# Predictions of a model fitted to DFT (not simulated directly)

ML-r2SCAN+rVV10 gives HfRu (110) (Pm3̄m) on top of NaBr (100) (Fm3̄m) (remark: this method failed a lab check) a work of separation of 0.6 J/m².